Approximate values from a learned model for real and hypothetical materials (not simulated directly):

[ML-DFT (r2SCAN)] Rh5Ge2 [Ibam], neutral Ge vacancy, Ge-rich: formation enthalpy = 3.0 eV